Machine-learning estimates, not calculations

When C on As's site next to interstitial F in zinc-blende GaAs is calculated with ML-predicted HSE06 (remark: shallow levels aren't counted), the 0/-2 level relative to the VBM is 0.76 eV.
We ran ML-HSE06 on substitutional Sb on the Si site next to the Cr-on-Si substitution in 3C-SiC and found that its pair binding energy at total charge +1 is 0.07 eV.
We ran ML-HSE06 on a complex of Ti at a B site and Ti in place of one B atom in bulk hexagonal BN (remark: shallow levels aren't counted) and found that its transition level for -1/-2 relative to the VBM is 5.4 eV.
We ran estimated HSE06 on a complex of a Be_Si substitution and gallium in place of one silicon atom in HfSiO4 (I41/amd) (remark: shallow levels aren't counted) and found that its +2/+1 thermodynamic level below the CBM is 7.17 eV.
We ran ML-predicted HSE06 on Ga occupying one Zn site directly beside one Ca atom in place of a host Zn atom in crystalline InGaZnO4, with Ga and Zn ordered in rows and found that its association energy for Ca_Zn(0) + Ga_Zn(+1) → Ca_Zn–Ga_Zn(+1) is 0.06 eV.
When a nearest-neighbor pair of a Na atom at an interstitial site and As in place of one Ge atom in germanium is calculated with ML-estimated HSE06, the binding energy (positive if they attract) (Fermi level at mid-gap) is -0.32 eV.
We ran estimated HSE06 on C on Al's site next to interstitial N in α-Al2O3 and found that its stabilization energy of the pair in C_Al(-3) + N_i(-1) → C_Al–N_i(-4) is 0.95 eV.
We ran estimated HSE06 on boron replacing a beryllium atom next to magnesium at a beryllium site in wurtzite BeO (remark: shallow levels aren't counted) and found that its transition level for -1/-3 relative to the VBM is 8.28 eV.
When interstitial Ga atoms in charge state +3 in tetragonal ZrO2 is calculated with ML-r2SCAN, the migration energy is 1.65 eV.
When the Y_La substitutional defect directly beside P on the La sublattice in rhombohedral LaAlO3 (R-3c) is calculated with surrogate HSE06 (remark: shallow levels aren't counted), the position of the 0/-2 level above the VBM is 4.12 eV.
We ran ML-HSE06 on one Lu atom in place of a host Zn atom and an extra Be atom between lattice sites on neighbouring sites in ZnTe (F-43m) and found that its energy lowering upon pairing, Lu_Zn(+1) + Be_i(0) → Lu_Zn–Be_i(+1) is 0.37 eV.
When the Mn_Al-Sn_Al complex in wurtzite AlN is calculated with surrogate HSE06 (remark: shallow levels aren't counted), the depth of the +3/+2 level below the CBM is 5.52 eV.